ML-r2SCAN+rVV10 predicts that amorphous Si52B28Ta20 oxide (remark: a learned potential made the glass) has a formation energy of -2.9 eV atom⁻¹.
ML-HSE06 gives trigonal CoAl2Ge2O6 [P-31m, No. 162] (remark: without LO-TO splitting) a maximum zone-center phonon frequency (no LO-TO splitting) of 843 cm-1.
ML-r2SCAN with HSE06 band edges gives a cobalt atom occupying an oxygen lattice site in monoclinic AuAsO4 [C2/c, No. 15] (remark: further charges may be stable) a charge-state transition level (0/+1) referenced to the VBM of 1.5 eV.
ML-r2SCAN gives cubic Fr2AgAlF6 [Fm-3m, No. 225] an electronic dielectric permittivity ε_el (r2SCAN meta-GGA) of 2.5.
ML-HSE06 gives Mg on Cu's site in ScCuHf2N4 [Cmcm] (remark: further charges may be stable) a charge-state transition level (0/+1) referenced to the VBM of 1.2 eV.
ML-r2SCAN predicts that the HfPt3/AlGaN2(000-1) metal-semiconductor junction has an interfacial energy γ of 2.0 J m⁻².
ML-r2SCAN predicts that tetragonal InO (indium monoxide) [I4/mmm, No. 139] has an optical permittivity ε_opt of 5.3.
ML-r2SCAN gives a (100)-oriented tetragonal Mg3Zn2 surface [P42/mnm, No. 136] a workfunction of 3.8 eV.
ML-r2SCAN with HSE06 band edges gives the LaSi2/ZnO(0001) metal-semiconductor junction (remark: this method failed a lab check) an n-type Schottky barrier of -0.7 eV.
ML-r2SCAN with HSE06 band edges gives a vanadium atom occupying a sodium lattice site in rhombohedral Na2RhTeO6 [R3, No. 146] (remark: further charges may be stable) an acceptor ionization energy (-1/0) of 2.2 eV.
ML-HSE06 predicts that the (150) surface of BaCo2O3 [Fdd2] (from the bulk band edges) has an ionisation energy of 4.6 eV.
ML-r2SCAN+rVV10 with HSE06 band edges gives hexagonal CaAgAs(10-10) covered by tetragonal Pt2Si(100) (remark: this method failed a lab check) an n-type Schottky barrier of 0.1 eV.